Formula, Space group, Method, Imaginary part of the dielectric constant due to interband transitions at 0.5 eV
RhIn3Y3S8, P-3m1, ML-r²SCAN+rVV10, 5
Ru2Cu3Ga6Zn3Sc12, P3m1, ML-r2SCAN, 59
CuNi5Sb3, Pmma, ML-r2SCAN, 70
Ga4Ir2La3, C2/m, ML-r2SCAN, 68
Sn2Ag4Ba3, C2/m, ML-r2SCAN, 32
Cu6La3Sb5, Immm, ML-r2SCAN, 27
La3P2S, P-3m1, ML-r²SCAN+rVV10, 3.9
Au6IrZn5, Cmmm, ML-r2SCAN, 108
ZnBiTiHf, I-4m2, ML-r2SCAN, 40
GaCuP, P-3m1, ML-r²SCAN+rVV10, 7
ScCr2Ti, P4mm, ML-r2SCAN, 38
Ti2NiGe, P4/mmm, ML-r2SCAN, 59